Learned estimates of DFT results for real and hypothetical materials (not calculations).

[an ML model of a dielectric-dependent hybrid with spin–orbit coupling] β-AlGaO3/β-Al1.5Ga0.5O3 heterojunction, strained to β-Al0.25Ga1.75O3 (−201) (remark: this method failed a lab check): CBO (β-Al1.5Ga0.5O3 − β-AlGaO3) = 0.4 eV
[an ML model of a dielectric-dependent hybrid with spin–orbit coupling] β-In0.5Ga1.5O3/β-AlGaO3 heterojunction, strained to β-Ga2O3 (001) (remark: this method failed a lab check): CBO (β-AlGaO3 − β-In0.5Ga1.5O3) = 1.2 eV
[an ML model of a dielectric-dependent hybrid with spin–orbit coupling] Ca0.5Pb0.5TiO3/NaNbO3 on NaNbO3(001) (remark: this method failed a lab check): CBO (NaNbO3 − Ca0.5Pb0.5TiO3) = -0.3 eV
[an ML model of a dielectric-dependent hybrid with spin–orbit coupling] BaSn0.5Ti0.5O3/Ba0.5Sr0.5HfO3 heterojunction, strained to SrTiO3 (001) (remark: this method failed a lab check): CBO (Ba0.5Sr0.5HfO3 − BaSn0.5Ti0.5O3) = 0.8 eV
[an ML model of a dielectric-dependent hybrid with spin–orbit coupling] β-AlGaO3/β-Al0.25In0.5Ga1.25O3 heterojunction, strained to β-Al0.75In0.5Ga0.75O3 (010) (remark: this method failed a lab check): CBO (β-Al0.25In0.5Ga1.25O3 − β-AlGaO3) = -1.2 eV
[an ML model of a dielectric-dependent hybrid with spin–orbit coupling] β-Al0.75Ga1.25O3/β-Al1.25In0.5Ga0.25O3 heterojunction, strained to β-In0.25Ga1.75O3 (010) (remark: this method failed a lab check): CBO (β-Al1.25In0.5Ga0.25O3 − β-Al0.75Ga1.25O3) = -0.3 eV
[an ML model of a dielectric-dependent hybrid with spin–orbit coupling] β-Ga2O3/β-In0.5Ga1.5O3 on β-Al0.5In0.5GaO3(010) (remark: this method failed a lab check): CBO (β-In0.5Ga1.5O3 − β-Ga2O3) = -0.4 eV
[an ML model of a dielectric-dependent hybrid with spin–orbit coupling] PbZr0.5Hf0.5O3/LaScO3 on Ba0.5Pb0.5Zr0.5Ti0.5O3(001) (remark: this method failed a lab check): CBO (LaScO3 − PbZr0.5Hf0.5O3) = 2.1 eV